Estimates for ideal, clean interfaces

compound	method	remark	work of separation [J/m2]
P6/mmm ZrB₂(101̄1)/I4/m Ti₄O₅(001) junction	surrogate r2SCAN+rVV10	-	2.94
P4₂/mnm IrO₂(100)/P6₃/mmc MoTe₂(0001) junction	surrogate r2SCAN+rVV10	this method failed a lab check: work of separation	0.48
R-3m MgCN2(01-12) on Fm-3m RbCl(100)	surrogate r2SCAN+rVV10	-	0.29
Pm3̄m YZn(110)/Pbcn Rh₂S₃(100) junction	surrogate r2SCAN+rVV10	this method failed a lab check: work of separation	2.87
C2/m TiO(201̄)/Cmcm YGe₃(010) junction	surrogate r2SCAN+rVV10	-	2.38
P2₁/m MoTe₂(001)/P6/mmm SrPd₅(101̄0) junction	surrogate r2SCAN+rVV10	-	1.44
P2₁/c Pd₇Se₂(101̄)/P4₂/nmc HfO₂(100) junction	surrogate r2SCAN+rVV10	this method failed a lab check: work of separation	1.23
Pm3̄m TmTl(111)/Fm3̄m ScSe(100) junction	surrogate r2SCAN+rVV10	-	1.2
Cmc21 Bi2GeO5(100) on Pnma Cs2S(100)	surrogate r2SCAN+rVV10	-	0.32
Im3̄m Na(100)/Immm K₂PtS₂(011) junction	surrogate r2SCAN+rVV10	this method failed a lab check: work of separation	0.35
Fd3̄m Si(100)/Fm3̄m CdF₂(111) junction	surrogate r2SCAN+rVV10	-	1.34
CuZn(110) coating on Re-terminated ReB₂(0001)	surrogate r2SCAN+rVV10	this method has passed no lab check, and failed one on pairs that react	3.95
P4/nmm PaAs2(001) on Fm-3m Rb2O(111)	surrogate r2SCAN+rVV10	this method failed a lab check: work of separation	0.4
Pnma TiB(101)/P6₃/m PrBr₃(101̄0) junction	surrogate r2SCAN+rVV10	this method failed a lab check: work of separation	1.2
Fddd Ag2SeO4(111) on Pmmn CrSBr(001)	surrogate r2SCAN+rVV10	-	0.3
C2/m Nb₆C₅(021)/P6̄m2 WC(101̄1) junction	surrogate r2SCAN+rVV10	-	3.63
Hf(0001) coating on O-terminated PtCoO₂(0001)	surrogate r2SCAN+rVV10	this method has passed no lab check, and failed one on pairs that react	5.91
I4/mmm Gd₂BiO₂(101)/I4/mcm CsN₃(110) junction	surrogate r2SCAN+rVV10	this method failed a lab check: work of separation	0.38
P6̄m2 GaSe(0001)/Cccm SrGa₂Te₄(110) junction	surrogate r2SCAN+rVV10	-	0.21
Pnma PtSi(100)/I4/mmm TiGa₃(112) junction	surrogate r2SCAN+rVV10	-	2.5
R3̄m Y₂C(0001)/P2₁/m HfS₃(001) junction	surrogate r2SCAN+rVV10	this method failed a lab check: work of separation	2.75
P6₃/mmc Ti(0001)/Fm3̄m Cs₂PtCl₆(110) junction	surrogate r2SCAN+rVV10	this method failed a lab check: work of separation	2.44
P4₂/mnm TaO₂(110)/Fm3̄m PrH₂(111) junction	surrogate r2SCAN+rVV10	-	1.99
I4/mcm V₅Si₃(100)/P6₃/mmc Ru(0001) junction	surrogate r2SCAN+rVV10	-	5.24